Calculated results with some random noise added

formula, space group, system, theory, remark, result
monoclinic HfO2, -, Lu on the Hf site next to S in place of one O atom, approximate HSE06, Lu_Hf–S_O(+7) may not be converged; the host may rearrange around Lu_Hf–S_O(+5); Lu_Hf–S_O(+5) may not be converged; a level of Lu_Hf–S_O may be missing, +7/+5 charge-state transition energy above the VBM 0.5 eV
β-Si3N4, -, interstitial H next to interstitial O, approximate HSE06, the host may rearrange around O_i(-2), binding energy (positive if they attract) (H_i(-1) + O_i(-2) → H_i–O_i(-3)) -0.7 eV
diamond cubic Si, Fd-3m, P at a Si site paired with S on the Si site, approximate HSE06, -, neutral-state association energy 1.42 eV
C, Fd-3m, Ge at a site normally held by C adjacent to the H_i defect, approximate HSE06, -, binding energy (positive if they attract) (Fermi level at the conduction band's bottom) -0.11 eV
α-quartz SiO2, -, Ge substituting for Si paired with Mg substituting for Si, approximate HSE06, -, "energy lowering upon pairing, Ge_Si(0) + Mg_Si(-2) → Ge_Si–Mg_Si(-2) -0.1 eV"
HfZrO4, Pc, "complex of substitutional aluminum on the hafnium sublattice and substitutional nitrogen on the oxygen sublattice, an ordered alloy", approximate HSE06, -, +3/+1 charge-state transition energy above the VBM 1.96 eV
"hafnon, HfSiO4", -, phosphorus replacing a silicon atom next to titanium on the hafnium site, approximate HSE06, -, position of the +1/0 level above the VBM 3.65 eV
4H-SiC, P63mc, B_Si-C_Si pair, approximate HSE06, -, 0/-1 ionization level above the VBM 1.08 eV